Surrogate-model predictions

* P63/mmc GaS (0001) covered by R-3m PtCoO2 (0001): ML-predicted r2SCAN+rVV10 (remark: this method failed a lab check: work of separation) interfacial work of separation 1.88 J/m^2
* Fm-3m CdO (100) covered by Pnma Ni3B (001): ML-predicted r2SCAN+rVV10 (remark: this method failed a lab check: work of separation) interfacial work of separation 2.68 J/m^2
* I4/mmm BaO2 (001) covered by Fm-3m LaSe (100): ML-predicted r2SCAN+rVV10 (remark: this method failed a lab check: work of separation) interfacial work of separation 0.89 J/m^2
* Cd (0001)/ZrO2 (−111) (baddeleyite structure): ML-predicted r2SCAN+rVV10 (remark: this method failed a lab check: a work of adhesion's change between two substrates) interfacial work of separation 0.55 J/m^2
* P-6m2 GaSe (0001) covered by I4/mmm NbGa3 (101): ML-predicted r2SCAN+rVV10 (remark: this method failed a lab check: work of separation) interfacial work of separation 0.49 J/m^2
* Pnnm In4Te3 (010) covered by P213 FeSi (110): ML-predicted r2SCAN+rVV10 interfacial work of separation 1.21 J/m^2
* La (001)/Ni2Si (100) (Co2Si structure): ML-predicted r2SCAN+rVV10 (remark: this method has passed no lab check, and failed one on pairs that react) interfacial work of separation 3.2 J/m^2
* I4/mcm Ta2B(101) on P63/mmc V2AlC(0001): ML-predicted r2SCAN+rVV10 interfacial work of separation 4.87 J/m^2
* P21/m HfTe3 (001) covered by Cmcm ScGe (010): ML-predicted r2SCAN+rVV10 interfacial work of separation 1.31 J/m^2
* Cmcm Gd3NbO7 (010) covered by Pnma TiSi (110): ML-predicted r2SCAN+rVV10 (remark: this method failed a lab check: work of separation) interfacial work of separation 1.06 J/m^2
* Fm-3m PtIn2 (110) covered by Fm-3m Cu (100): ML-predicted r2SCAN+rVV10 interfacial work of separation 2.58 J/m^2
* Nb(110) on VN(001) (rock salt structure): ML-predicted r2SCAN+rVV10 (remark: this method has passed no lab check, and failed one on pairs that react) interfacial work of separation 2.97 J/m^2